Properties predicted by machine learning for real and hypothetical materials (not calculations).

bilayer Co(OH)2 was studied in ML-r2SCAN+rVV10 (remark: this method failed a lab check), where its work of separation equals 0.621 J/m². Ta2Ru5P in Pbam was studied in ML-DFT (r2SCAN), where its shear modulus equals 142 GPa. Within ML-r2SCAN with HSE06 band edges, a C_O center in monoclinic ErNaO2 in C2/c (remark: further charges may be stable; 4f levels left out) is found to have a transition level above valence band (+1/0) of 2.60 eV. Within ML-DFT (r2SCAN), rhombohedral Ba3CdO6Pt in R-3c (for T = 300 K) is found to have an isotopically pure lattice thermal conductivity of 4.1 W/(m K). Within ML-hybrid DFT (HSE06), tetragonal CuNa2Se4Ta in P-42m is found to have a static permittivity of 4.84. Within ML-HSE06 + SOC, InGaSb (In fraction 0.3125)/InAlAs (In fraction 0.3125) (substrate: AlP0.8125Sb0.1875(110)) (remark: this method failed a lab check) is found to have a hole barrier from the first layer into the second of 1.52 eV. Within ML-DFT (r2SCAN), orthorhombic Au3Cu6S6Se2Ta3Te4 in Cmm2 is found to have a static permittivity of 7.7. Within ML-r2SCAN+rVV10, glassy Ti0.56Ca0.39Sc0.05O1.585 (remark: a learned potential made the glass) is found to have a density of 3.56 g/cm³. single-layer MoSSe (Se side down) in contact with Ir(111) was studied in ML-r2SCAN+rVV10, where its unrelaxed work of separation equals 1.17 J/m². orthorhombic HfLa4O10Pd in Pnma was studied in ML-DFT (r2SCAN), where its hole mass equals 3.9 m_e. rhombohedral CrO6OsV2 in R3 was studied in ML-r2SCAN+U, where its energy of formation equals -2.05 eV/atom. Within an ML model of a dielectric-dependent hybrid + SOC, β-(Al0.375Ga0.625)2O3/β-(Al0.625Ga0.375)2O3 (substrate: β-Al0.5In0.25Ga1.25O3(−201)) (remark: this method failed a lab check) is found to have a hole barrier from the first layer into the second of 0.17 eV.